Estimates from a network trained on simulations for materials that may not exist (not first-principles results):

Within ML-r²SCAN+rVV10, Na5AlS4 (P21/m) is found to have a Young's modulus of 35.4 GPa.

Within ML-DFT-r2SCAN, AlLa3 (#71) is found to have a Young's modulus of 50 GPa.

Within ML-DFT-r2SCAN, Ta2Al7C6Te3 (#193) is found to have a Young's modulus of 142 GPa.

NbAcLiAsO6 (#141) was studied in ML-r²SCAN+rVV10, where its Young's modulus equals 130 GPa.

Within ML-DFT-r2SCAN, F4AgFe12 (Im-3m) is found to have a Young's modulus of 117 GPa.

Within ML-r²SCAN+rVV10, Pa2CS (#225) is found to have a Young's modulus of 212 GPa.

Fe3AlMnZrMg (#1) was studied in ML-DFT-PBEsol, where its Young's modulus equals 189 GPa.

CuPt2Pd2 (#164) was studied in ML-DFT-r2SCAN, where its Young's modulus equals 171 GPa.